A fitted model's guesses for possibly hypothetical materials.

ML-r2SCAN with hybrid band edges gives amorphous Tb0.8Be0.2O0.85N0.37 on GaN (remark: a learned potential made the glass; this method failed a lab check; 4f levels left out) a CBO (Tb0.8Be0.2O0.85N0.37 relative to GaN) of 0.92 eV.
ML-r2SCAN+rVV10 with HSE06 band edges predicts that a Pd(001)/rock salt-structured ScN(001) stack has an E_c − E_F at the interface of 0.22 eV.
ML-r2SCAN with HSE06 band edges predicts that a Nb3Pb/O-terminated diamond(001) stack (remark: this method failed a lab check) has an E_c − E_F at the interface of 3.34 eV.
ML-r2SCAN with HSE06's shift predicts that amorphous Zr51Ti44Hf5 oxide (remark: a learned potential made the glass; this method failed a lab check) has a predicted E_g (Tauc) of 4.26 eV.
ML-r2SCAN+rVV10 predicts that Ca7In3Ga5Te19(0001) surface (R-3m) has an ionization potential of 5.52 eV.
ML-r2SCAN+rVV10 with HSE06 band edges gives a sulfur vacancy in Cd3ZnBe2S6 (Fdd2) (remark: further charges may be stable) a trap level E_t − E_v (0/−1) of 3.02 eV.
ML-r2SCAN+rVV10 predicts that GdMg3PSe4S3 (Pmn21) (temperature: 300) has a κ_L (avg., isotopically pure, 300 K, r2SCAN-BTE) of 1.34 W m-1 K-1.
ML-DFT-r2SCAN gives one aluminum and one zinc atom with their lattice sites swapped in ErZn11Al (C2/m) (charge: 0) a formation energy of a close antisite pair of -0.07 eV.
ML-r2SCAN with HSE06 band edges predicts that a hydrogen interstitial in (SF3)(BF4) (P63mc) (remark: further charges may be stable) has a trap level E_t − E_v (+1/0) of 3.77 eV.
ML-DFT-r2SCAN predicts that a-SiO2/a-HfO2 (oxide layer: 50% Ba + 50% Yb) (remark: a learned potential made the glass; this method failed a lab check; the HfO2 is largely crystalline) has a threshold-voltage change (ΔV_TH) of -0.917 V.
ML-DFT-r2SCAN predicts that FeV2N3 (R-3m) has a shear elastic modulus of 180 GPa.
ML-DFT-r2SCAN gives Ce2O(PO4)2 (Cmce) a high-frequency dielectric constant ε_∞ (r2SCAN) of 3.74.
an ML model of a dielectric-dependent hybrid + SOC predicts that the PbSnO3/LaLuO3 heterojunction, pseudomorphic on NdScO3(001) (remark: this method failed a lab check) has a VBO (PbSnO3 relative to LaLuO3) of 0.05 eV.
ML-DFT-r2SCAN predicts that Mn2Pd3 (Cmmm) has a shear elastic modulus of 65 GPa.
ML-DFT-r2SCAN gives InFe2Cu3Ni8Ag9 (C2/m) a predicted E_gap of 0.00 eV.
ML-r2SCAN+rVV10 with HSE06 band edges predicts that an Os(0001)/scheelite-structured PbWO4(101) stack has an E_c − E_F at the interface of 1.98 eV.
ML-r2SCAN+rVV10 gives a-Bi2O3-SnO2 (molar ratio 68.1:31.9) (remark: a learned potential made the glass) an energy of formation of -1.41 eV/atom.
ML-r2SCAN with HSE06 band edges predicts that a hydrogen interstitial in C11Ga14O32 (C2) (in the growth regime where the defect forms most readily) (remark: further charges may be stable) has a formation energy for E_F in the middle of the band gap of 0.91 eV.
ML-DFT-HSE06 gives copper replacing beryllium in BeB2S4 (P42/m) (remark: further charges may be stable) a trap level E_t − E_v (0/−1) of 1.40 eV.
ML-DFT-r2SCAN predicts that HfNb2O5 (P-1) has a shear elastic modulus of 85 GPa.
ML-DFT-r2SCAN gives Fr3Rb2IO6 (P-1) (T = 300 K) a lattice thermal conductivity κ_pure of isotopically pure material of 0.63 W m-1 K-1.
ML-r2SCAN+rVV10 gives CsRbAgBi (P21/m) (remark: without LO-TO splitting) a maximum zone-center phonon frequency (no LO-TO splitting) of 166 cm-1.
ML-DFT-r2SCAN gives YAl3N4 (C2/m) (T = 300 K) a lattice thermal conductivity κ_pure of isotopically pure material of 17.6 W m-1 K-1.
ML-r2SCAN+rVV10 on a learned potential's paths predicts that interstitial sulfur diffusion in CdGaSbS (R3m) (path: the easiest) has a migration barrier of 0.48 eV.
ML-DFT-r2SCAN predicts that a neutral silver vacancy in Ba3AgIn (Cmcm) (silver chemical potential at its upper limit) has a defect formation enthalpy ΔH_f of 0.42 eV.
ML-DFT-PBEsol predicts that La2PdSn2 (I41md) has a predicted E_gap of 0.00 eV.
ML-r2SCAN+rVV10 gives SrCaPo2 (R-3m) a hole effective mass m_p* of 0.51 mₑ.
an ML model of a dielectric-dependent hybrid + SOC predicts that the KTaO3/PbZrxSn1−xO3 (x = 0.75) heterojunction, pseudomorphic on PrScO3(001) (remark: this method failed a lab check) has a VBO (KTaO3 relative to PbZr0.75Sn0.25O3) of -0.78 eV.
ML-DD-RSH-CAM gives niobium replacing titanium in TiSn3O8 (Immm) (remark: further charges may be stable) a trap level E_t − E_v (0/−1) of 4.75 eV.
ML-HSE06 + SOC gives Al0.6875Ga0.3125N/In0.1875Al0.375Ga0.4375N on ZnO(10−10) (remark: this method failed a lab check) a VBO (Al0.6875Ga0.3125N relative to In0.1875Al0.375Ga0.4375N) of -0.25 eV.
ML-DFT-HSE06 predicts that Hf15SnO32 (Im-3m) has a predicted E_gap of 4.59 eV.
ML-DFT-r2SCAN gives Fe5TaC6 (C2/m) a B_0 of 239 GPa.